Task: estimate the ML-r²SCAN result for Cu₂Sn₃O₄F₂ [I4/mmm].
Answer: vibrational Helmholtz energy A_vib at 50 K 46.5 meV/atom

Task: estimate the ML-r²SCAN result for YMgNi10 [Pmmm].
Answer: elastic tensor component C33 295 GPa

Task: estimate the ML-r²SCAN result for Cu6Pt5Ge [P2/m].
Answer: localized surface plasmon resonance quality factor −ε1/ε2 at 633 nm 0.39

Q: What does ML-r²SCAN give for TiTa₅Hf₂Si₂C₂ [P1]?
A: The DOS(EF) is 0.408 per eV per atom.

Q: What does ML-r²SCAN give for Ga₂Fe₂PdP [P4/mmm]?
A: The imaginary dielectric function ε2(633 nm) is 18.7.

Q: What does ML-r²SCAN give for AuMg₆ [Cmcm]?
A: The colour parameter L* is 94.0.

Q: What does ML-r²SCAN give for Pd₇Co₃Y₂ [P6/mmm]?
A: The N(EF) is 0.66 per eV per atom.

Q: What does ML-r²SCAN give for AlTiSi [Cmcm]?
A: The lowest plasmon energy is 17.9 eV.